Surrogate-model predictions

Task: estimate the ML-estimated HSE06 result for phosphorus at the silicon position complexed with antimony at the silicon position in 4H-SiC.
Answer: pairing energy (> 0 is attractive) for (P$_{Si}$–Sb$_{Si}$)[0] formed from P$_{Si}$[+1] + Sb$_{Si}$[+1] + 2 e⁻ 0.15 eV

Task: estimate the ML-HSE06 result for titanium at the aluminum position complexed with vanadium at an interstitial site in wurtzite AlN (P6$_3$mc).
Answer: pairing energy (> 0 is attractive) for neutral pair from neutral constituents 1.28 eV

Task: estimate the ML-estimated HSE06 result for hafnium at the calcium position complexed with interstitial fluorine in α-CaF$_2$ (remark: shallow levels aren't counted).
Answer: (+2/+1) thermodynamic transition level above the valence band edge 0.83 eV

Task: estimate the estimated HSE06 result for interstitial Fe next to interstitial Mn in diamond cubic Si (Fd-3m).
Answer: pairing energy (> 0 is attractive) for (Fe$_{i}$–Mn$_{i}$)[+2] formed from Fe$_{i}$[+1] + Mn$_{i}$[+1] 0.24 eV

Task: estimate the ML-HSE06 result for fluorine at the sulfur position complexed with lanthanum at the molybdenum position in molybdenite (MoS$_2$) (P6$_3$/mmc) (remark: shallow levels aren't counted).
Answer: (0/-1) thermodynamic transition level above the valence band edge 0.98 eV

Q: What does ML-predicted HSE06 give for tantalum at the zirconium position complexed with titanium at the zirconium position in m-ZrO$_2$?
A: The pairing energy (> 0 is attractive) for neutral pair from neutral constituents is 1.14 eV.

Task: estimate the ML-r2SCAN result for Ba migration by the vacancy mechanism in Ge (Fd-3m) (diamond-cubic, on Ge's site, paired with a vacancy of Ge, charge -2).
Answer: migration barrier 2.24 eV

Task: estimate the ML-predicted r2SCAN result for Mn migration by the interstitial mechanism in HfZrO4 (Pc) (ordered ferroelectric, charge +1).
Answer: migration barrier 2.06 eV

Q: What does ML-estimated HSE06 give for magnesium at the tungsten position complexed with nitrogen at the sulfur position in tungstenite (WS$_2$) (P6$_3$/mmc)?
A: The pairing energy (> 0 is attractive) for (Mg$_{W}$–N$_{S}$)[-2] formed from Mg$_{W}$[-1] + N$_{S}$[-1] is 0.04 eV.

Q: What does ML-predicted HSE06 give for magnesium at the silicon position complexed with antimony at the silicon position in α-quartz SiO$_2$ (P3$_2$21)?
A: The pairing energy (> 0 is attractive) for (Mg$_{Si}$–Sb$_{Si}$)[+2] formed from Mg$_{Si}$[+1] + Sb$_{Si}$[+1] is 0.26 eV.

Task: estimate the estimated r2SCAN result for diffusion of interstitial phosphorus in CdTe (F$\bar{4}$3m) (zinc-blende, q = -1).
Answer: migration barrier 0.77 eV

Task: estimate the ML-estimated HSE06 result for sulfur at the oxygen position complexed with sulfur at the oxygen position in bixbyite In$_2$O$_3$ (Ia$\bar{3}$).
Answer: pairing energy (> 0 is attractive) for neutral pair from neutral constituents 0.21 eV

Task: estimate the ML-estimated HSE06 result for aluminum at the titanium position complexed with yttrium at the titanium position in tetragonal SrTiO$_3$ (remark: shallow levels aren't counted).
Answer: (0/-2) thermodynamic transition level above the valence band edge 0.55 eV

Task: estimate the ML-HSE06 result for hafnium at the gallium position complexed with selenium at the nitrogen position in wurtzite GaN.
Answer: pairing energy (> 0 is attractive) for Fermi level in the middle of the gap -0.72 eV

Task: estimate the ML-estimated HSE06 result for an yttrium vacancy complexed with lithium at an interstitial site in cubic Y$_2$O$_3$.
Answer: pairing energy (> 0 is attractive) for Fermi level in the middle of the gap 2.41 eV

Q: What does ML-r2SCAN give for vacancy-mediated manganese diffusion on the carbon sublattice in diamond-cubic C (#227) (singly negative)?
A: The migration barrier is 7.64 eV.

Task: estimate the ML-estimated HSE06 result for silver at the zinc position complexed with tellurium at the oxygen position in wurtzite ZnO (P6$_3$mc).
Answer: pairing energy (> 0 is attractive) for (Ag$_{Zn}$–Te$_{O}$)[+1] formed from Ag$_{Zn}$[0] + Te$_{O}$[+1] 1.26 eV

Q: What does ML-predicted HSE06 give for Be on Hf's site next to P on O's site in monoclinic HfO2 (P21/c)?
A: The pairing energy (> 0 is attractive) for (Be$_{Hf}$–P$_{O}$)[+5] formed from Be$_{Hf}$[0] + P$_{O}$[+5] is 5.47 eV.

Q: What does ML-estimated HSE06 give for tin at the silicon position complexed with tin at the silicon position in β-Si$_3$N$_4$?
A: The pairing energy (> 0 is attractive) for (Sn$_{Si}$–Sn$_{Si}$)[0] formed from Sn$_{Si}$[0] + Sn$_{Si}$[0] is -0.18 eV.

Task: estimate the estimated HSE06 result for germanium at the hafnium position complexed with sulfur at the oxygen position in zircon-type HfSiO$_4$.
Answer: pairing energy (> 0 is attractive) for (Ge$_{Hf}$–S$_{O}$)[+2] formed from Ge$_{Hf}$[0] + S$_{O}$[+2] 1.51 eV

Q: What does surrogate HSE06 give for tin at the gallium position complexed with cobalt at an interstitial site in zincblende GaAs?
A: The pairing energy (> 0 is attractive) for Fermi level at the conduction band minimum is -0.15 eV.

Task: estimate the ML-HSE06 result for Ca on B's site next to Si on B's site in BN (F-43m).
Answer: pairing energy (> 0 is attractive) for neutral pair from neutral constituents 5.37 eV

Q: What does estimated HSE06 give for rhenium at the tungsten position complexed with rhenium at the tungsten position in 2H-WSe$_2$ (P6$_3$/mmc)?
A: The pairing energy (> 0 is attractive) for neutral pair from neutral constituents is 0.47 eV.

Q: What does estimated HSE06 give for bromine at the oxygen position complexed with tellurium at the oxygen position in anatase TiO$_2$ (remark: shallow levels aren't counted)?
A: The (+5/+3) thermodynamic transition level above the valence band edge is 1.56 eV.